Formula  Space group  Case  Theory  Remark  Result
TiRuGe  Ima2  -  ML-PBEsol+SOC  -  resistivity at 300 K 116 μΩ cm
AlP  F4̄3m, no. 216  Ca_Al  an ML model of the study of a defect (r2SCAN+rVV10, against HSE06's band edges)  further charges may be stable  defect's formation energy in mid-gap, under the growth that favours it 2.51 eV
Be₂MgO₈P₂  P3̄1c, no. 163  -  ML-r²SCAN  -  formation energy -2.74 eV per atom
Td-WTe₂/single-layer α-In₂Se₃ (octahedral In down)  -  -  ML-r2SCAN+rVV10 with HSE06 band edges  this method failed a lab check  electron barrier -0.20 eV
Fr2La2MnFeSe3S3  P-1  -  ML-evGW0  -  predicted band gap 2.25 eV
GaY₂Zn  Pm3̄m, no. 221  (100) slab  ML-r2SCAN+rVV10  -  work function 3.89 eV
Ag₂I₄Mg  I4̄2m, no. 121  -  ML-r²SCAN  -  electronic permittivity 3.91
amorphous Ga–Y–Sc–O (36 at.% Ga, 2.4 at.% Y, 1.6 at.% Sc and 60 at.% O)  -  -  ML-r²SCAN  a learned potential made the glass  formation energy -2.37 eV/atom
amorphous Ta–Zr–La–O (18.7 at.% Ta, 9.8 at.% Zr, 2.1 at.% La and 69.4 at.% O)  -  -  ML-r2SCAN+rVV10  a learned potential made the glass  density 7.04 g/cm³
PbBiO2I  I4mm  (103) surface, from the bulk band edges  ML-r²SCAN  -  ionization potential 5.78 eV
Ir₈Ta  I4/mmm, no. 139  (211) slab  ML-r²SCAN  -  work function 4.90 eV
InGaAs (31.25% In)/GaAs grown on AlP₀.₇₅Sb₀.₂₅(110)  -  -  ML-HSE06+SOC  this method failed a lab check  hole barrier from the first layer into the second 0.17 eV
AsRu₅V₂  Pbam, no. 55  (100) slab  ML-r2SCAN+rVV10  -  surface energy 2.65 J/m²
Cu₇LaNb₇O₂₄Sc  R3̄, no. 148  (112̄0) slab  ML-r2SCAN+rVV10  -  surface energy 1.21 J/m²
AuNi  R3̄m, no. 166  (0001) slab  an ML model of the study of adsorption in HSE06+D4 (starting from r2SCAN's structures)  -  adsorption energy of H by HSE06+D4 0.06 eV
BaGa₂Se₅Sr  Pca2₁, no. 29  -  ML-r²SCAN  -  mean electron effective mass 0.34 electron masses
Cu4HfSe4  P-43m  (331) surface  ML-r2SCAN+rVV10  -  surface energy 0.63 J/m²
GeMn₄Se₂  C2/m, no. 12  V_Ge⁰, Ge-rich  ML-r²SCAN  -  formation energy 1.84 eV
amorphous GeAsTeSe (atomic ratio Ge:As:Te:Se = 16:35:12:37)  -  -  an ML model of a learned potential  -  density 4.46 g/cm³
Sr2NbN3  C2/c  Li on Sr's site  ML-HSE06  further charges may be stable  transition level above valence band (+1/0) 0.19 eV
Fdd2 PtF4(010) on R-3 Te4O9(0001)  -  -  ML-r2SCAN+rVV10  this method failed a lab check  work of separation 0.40 J/m²
Zn₀.₃₇₅Cd₀.₆₂₅S₀.₁₈₇₅Se₀.₈₁₂₅/GaAlAs (87.5% Ga) grown on GaSb(001)  -  -  ML-HSE06+SOC  this method failed a lab check  hole barrier from the first layer into the second -0.99 eV
Ba₀.₅Sr₀.₅ZrO₃/CaHf₀.₅Sn₀.₅O₃ grown on LSAT(001)  -  -  an ML model of a dielectric-dependent hybrid+SOC  this method failed a lab check  hole barrier from the first layer into the second 0.33 eV
L21 Ag₂HoIn  -  -  ML-r²SCAN  4f levels left out  predicted band gap 0.00 eV
Sr2PtWO6  Fm-3m  Pt and W on each other's sites, charge: 0  ML-r2SCAN+U  -  energy to exchange two nearby atoms 2.81 eV
a-Ti₀.₆Si₀.₄O₂ on a 4H-SiC substrate  -  -  ML-r2SCAN with hybrid band edges  a learned potential made the glass; this method failed a lab check  electron barrier 0.41 eV
chalcopyrite CaGeN₂(001)/cubic InSb(111)A  -  -  ML-r2SCAN+rVV10 with HSE06 band edges  -  valence offset (film less substrate) -1.44 eV
AlAs/InAlAs (6.25% In) grown on GaSb(001)  -  -  ML-HSE06+SOC  this method failed a lab check  hole barrier from the first layer into the second -0.02 eV
MoPt3  I4/mmm  (112) surface  ML-r²SCAN  -  surface energy 2.04 J/m²
NbSi2 on H-terminated diamond(001)  -  -  ML-r²SCAN  -  interface energy 2.33 J/m²
amorphous B–Mg–O (37.7 at.% B, 2.8 at.% Mg and 59.4 at.% O)  -  -  ML-r2SCAN+rVV10  a learned potential made the glass  formation energy -2.58 eV/atom
CaHf₄Rh₅  P4/mmm, no. 123  -  ML-r²SCAN  -  predicted band gap 0.00 eV